Estimates from a network trained on simulations for materials that may not exist (not first-principles results):

At the ML-DFT-r2SCAN level, Rh2BaAs2 (I4/mmm, tetragonal) shows a minimum principal-axis bare plasma energy ħω_p,min of 3.46 eV. According to ML-DFT-r2SCAN, Sc2Cu17 (R-3m) has a minimum principal-axis bare plasma energy ħω_p,min of 4.53 eV. At the ML-DFT-r2SCAN level, Pt6Ag2Ga8ZnMg16 (P1, triclinic) shows a minimum principal-axis bare plasma energy ħω_p,min of 3.32 eV. At the ML-DFT-r2SCAN level, Zn3TlLa2Ge4 (P-4m2, tetragonal) shows a minimum principal-axis bare plasma energy ħω_p,min of 1.74 eV.